CaAuSnF7 (Pma2) | ML-r²SCAN | formation energy -2.72 eV per atom
Ag (Fm-3m), dilute Zr solute | ML-r²SCAN | heat of solution from its element 0.39 eV
Sr$_7$HgCu$_{16}$O$_{24}$ (Pmmm) | ML-r2SCAN+U, with HSE06's ε∞ | static dielectric constant 11.8
ScMg$_4$Zr$_2$ (I4/mmm) | ML-revTPSS | predicted band gap 0.00 eV
In-W-Si-O glass (cation ratio In:W:Si = 49:39:12) | ML-r2SCAN+rVV10 (remark: a learned potential made the glass) | formation energy -2.16 eV/atom
Al$_{0.6}$Sb$_{0.4}$O$_{1.9}$/silicon interface | ML-r2SCAN with hybrid band edges (remark: a learned potential made the glass; this method failed a lab check) | electron barrier -0.04 eV
Mn$_4$CuGaC$_2$ (P$\bar{6}$m2) | ML-r²SCAN | bulk modulus 154 GPa
La$_2$Ir$_2$Sn (P4/mbm), (111) surface | ML-r2SCAN+rVV10 | work function 3.23 eV
Y4MgRu2Ag (R-3m), (01-12) surface | ML-r²SCAN | work function 3.01 eV
Ba$_3$Ca$_3$H$_2$O$_{13}$ (Pc) | ML-HSE | electronic permittivity 2.92
Ca$_2$SnBiN (P2$_1$/m), (010) surface, from the bulk band edges | ML-r2SCAN+rVV10 | ionization energy 3.56 eV
Nb$_2$FeRh$_9$ (P4/mmm) | ML-r²SCAN | plasma frequency 4.77 eV
HoTl(110) on top of lithium chloride (100) | ML-r2SCAN+rVV10 with HSE06 band edges (remark: this method failed a lab check; 4f levels left out) | electron barrier 2.67 eV
Li2SbNbO6 (R3), Li on Sb's site | an ML model of the study of a defect (r2SCAN, against HSE06's band edges) (remark: further charges may be stable) | defect's formation energy in mid-gap, under the growth that favours it 4.16 eV
Au$_2$HfV (P4/mmm) | ML-r²SCAN | bulk modulus 148 GPa
Ho$_3$Al$_2$ (P$\bar{3}$m1), (10$\bar{1}$2) surface | ML-r²SCAN | work function 3.45 eV